Every entry in this file is a machine-learned estimate of what the listed functional would return, not a calculated or measured result. Some random noise has been added.

Result for the Pd_Ge substitutional defect immediately neighbouring a single Si vacancy in SiGe, ordered as zinc blende (the real alloy is random) (remark: all defects neutral), ML-estimated HSE06 level, defect-defect binding energy: about 2.2 eV.
Checked the ML-estimated HSE06 pair binding energy for Ta at an interstitial site directly beside one N atom in place of a host Si atom in silicon (remark: all defects neutral) and got about 1.6 eV.
The table lists the ML-estimated HSE06 binding energy (neutral pair relative to its separate neutral parts, positive if bound) for O at a site normally held by Si with the Ga_Si substitutional defect as its nearest neighbour in SiGe, ordered as zinc blende (the real alloy is random) as 1.11 eV.
For Hf substituting for Si and one O atom in an interstitial position in adjacent positions in the SiGe, ordered as zinc blende (the real alloy is random) lattice, the binding energy (cost of moving the two defects far apart, all species neutral) expected from ML-estimated HSE06 is 1.58 eV.
Method: ML-estimated HSE06; property: interstitial trapping energy; structure: a single Mo interstitial bound to a dopant-vacancy complex of composition Ga2V in Ge (Fd-3m) (remark: all defects neutral); value: about 2.7 eV.
The ML-estimated HSE06 result for the binding energy (drop in energy from two distant neutral defects to one neutral pair) of one Be atom in place of a host Si atom and the Li interstitial on neighbouring sites in SiGe is 1.71 eV.
